To the reader: each result here is what a machine-learned model estimates the named functional would give, not a calculation or measurement. Some random noise has been added.

The relaxed adhesion energy (work per area to split the interface, minimized over which surface keeps the impurity) for Sb (0001)/Mo-terminated Mo3Si (001) with a sheet density of 7.4e14 Zr atoms per cm² between film and substrate (remark: not checked against measurements), according to ML-DFT (r2SCAN), is 2.56 J/m².
Using ML-DFT (r2SCAN), we find that the impurity-modified work of separation for the Pd (001)/NbN (001) interface with 10.3 atoms of F per square nanometre (remark: not checked against measurements) is 0.15 J/m².
ML-DFT (r2SCAN) work of separation for Pd (111) bonded to KTaO3 (110) with H at a coverage of 3/4 ML in between (remark: not checked against measurements): about 0.61 J/m².
In the ML-DFT (r2SCAN) description of Ag (111) deposited over an amount of P equivalent to 2/3 ML on C49-structured TiSi2 (001) (remark: not checked against measurements), the impurity-modified work of separation is 1.08 J/m².
The table lists the ML-r2SCAN+rVV10 work of separation (relaxed, with the impurity staying on whichever surface gives the lower energy) for the Pd (001)/RuO2 (100) interface after the addition of S impurities at 8.4e14 cm⁻² (remark: this method has passed no lab check, and failed one on pairs that react) as 0.8 J/m².
The table lists the ML-r2SCAN+rVV10 interfacial work of separation for Pd (111) deposited over 3.4e14 S atoms per square centimetre on TiN (001) (remark: this method has passed no lab check, and failed one on pairs that react) as about 1.9 J/m².
As for CaF2 (111) coated with Cu3Au (111), with 3/4 ML of H at the boundary (remark: not checked against measurements), the interfacial work of separation with ML-DFT (r2SCAN) comes out at 0.25 J/m².
Using ML-DFT (r2SCAN), we find that the relaxed work of separation (cost per unit area of detaching the film, with the impurity on the more favourable face) for the Pb (111)/Ti-terminated Ti5Si3 (10-11) stack with 10.7 Si atoms per square nanometre between the layers (remark: not checked against measurements) is 0.7 J/m².
The work of separation after relaxation for the TiN (001)-on-Y2O3 (110) interface carrying Cr at a coverage of 0.44 ML (remark: not checked against measurements), according to ML-DFT (r2SCAN), is about 2.0 J/m².
